Learned estimates of DFT results for real and hypothetical materials.

ML-r2SCAN+rVV10 gives lithium (110) deposited on diniobium carbide (01−11) (remark: this method failed a lab check) a work of separation of 2.0 J/m².
ML-r2SCAN+rVV10 gives thallium (0001) deposited on barium tungstate (001) (remark: this method failed a lab check) a work of separation of 0.4 J/m².
ML-r2SCAN+rVV10 gives platinum (001) deposited on zirconium silicate (101) (remark: this method failed a lab check) a work of separation of 1.5 J/m².
ML-r2SCAN+rVV10 gives titanium (0001) deposited on Si-terminated lanthanum oxyorthosilicate (010) (remark: this method failed a lab check) a work of separation of 1.9 J/m².
ML-r2SCAN+rVV10 predicts that gold (001) deposited on niobium disilicide (0001) (remark: this method failed a lab check) has a work of separation of 2.8 J/m².
ML-r2SCAN+rVV10 gives osmium (0001) deposited on lithium fluoride (110) (remark: this method failed a lab check) a work of separation of 0.6 J/m².
ML-r2SCAN+rVV10 gives osmium (0001) deposited on magnesium silicon nitride (100) (remark: this method failed a lab check) a work of separation of 2.5 J/m².
ML-r2SCAN+rVV10 predicts that AgMg(110) on CaO(001) (rock salt structure) (remark: this method failed a lab check) has a work of separation of 0.7 J/m².